Approximate values from a learned model for materials that may not exist (not calculations)

ML-r²SCAN+rVV10 run on Li4CuI5 in R-3m finished: electron effective mass = 0.47 mₑ
ML-DFT-r2SCAN run on Na₈SiS₆ in Pmn2₁ finished: electron effective mass = 0.35 mₑ
ML-DFT-r2SCAN run on Li₂SrCaP₂ in P-3m1 finished: electron effective mass = 0.57 mₑ
ML-r²SCAN+rVV10 run on Ca4CdTe5 in R-3m finished: electron effective mass = 0.38 mₑ
ML-DFT-r2SCAN run on In₂Sn₂O₇ in Fd-3m finished: electron effective mass = 0.196 mₑ
ML-DFT-r2SCAN run on Sr₂CaF₆ in P6₃/mmc finished: electron effective mass = 0.58 mₑ
ML-r²SCAN+rVV10 run on Bi4Te9P2 in P21/m finished: electron effective mass = 0.29 mₑ
ML-DFT-r2SCAN run on Al₂CoN₃ in C2/c finished: electron effective mass = 1.03 mₑ
ML-r²SCAN+rVV10 run on Mn2Sb2S5 in C2/m finished: electron effective mass = 0.56 mₑ
ML-DFT-r2SCAN run on Ba2Pa2O7 in P1 finished: electron effective mass = 21.0 mₑ
ML-r²SCAN+U run on Ba3YSi2O8 in P-1 finished: electron effective mass = 1.42 mₑ
ML-DFT-r2SCAN run on silver(I) disulfate in C2/m finished: electron effective mass = 0.51 mₑ